We used a machine-learned model to estimate what the named method would give for every value below; these are not calculations or measurements. Some random noise has been added.

If you need the best-site segregation energy (interface minus semiconductor interior) for the amorphous HfSiO4/Si(001) interface with one N atom in place of a host Si atom (remark: an idealized interface; a learned potential made the glass), ML-estimated r2SCAN gives about -1.53 eV.
We report the ML-estimated r2SCAN work of adhesion (energy per area to part the interface into relaxed surfaces, leaving the impurity where the energy is lower) for a layer of Ag(111) on a substrate of rutile-type RuO2(110) with 9.4 atoms of B per square nanometre sandwiched between them (remark: not checked against measurements) as 0.45 J/m2.
The predicted segregation energy (best interface site versus semiconductor bulk, negative values favour pile-up) for an interstitial W atom at the interface between ZrSi2 and Ge(111) (remark: an idealized interface), using ML-estimated r2SCAN, is -2.77 eV.
Next is one Ge atom in place of a host Si atom at the interface that Si(111) forms with LaIr5 (relaxed from COD 1523280) (remark: an idealized interface), where ML-estimated r2SCAN puts the interfacial segregation energy at about -0.09 eV.
The ML-estimated r2SCAN+rVV10 result for the relaxed separation energy per unit area of an interface holding 1.1e15 atoms/cm² of F between W(110) and WC-ended ζ-Fe2N-type W2C(110) (remark: this method has passed no lab check, and failed one on pairs that react) is 1.34 J/m².
For Sb(0001) on fluorite-type CaF2(111) with 7.9 atoms of Cl per square nanometre between them (remark: not checked against measurements), the separation energy per unit area (after relaxation, impurity kept on the side that minimizes the energy) at the ML-estimated r2SCAN level of theory is 0.06 J/m².
Question: For SiGe (F-43m) containing Ba at a site normally held by Si and the Sc-on-Ge substitution as nearest neighbours, what is the association energy (energy released on pairing, with all species neutral) in ML-estimated HSE06? Answer: 2.88 eV.
In ML-estimated HSE06, the binding energy (energy released when two neutral defects form a neutral pair) associated with Cu at an interstitial site paired with one Ag atom in an interstitial position at nearest-neighbour distance in monoclinic HfO2 is 0.25 eV.
If ML-estimated HSE06 is used for the H-on-Si substitution directly beside Ru on the Ge sublattice in SiGe, the resulting binding energy (cost of moving the two defects far apart, all species neutral) is about 2.1 eV.
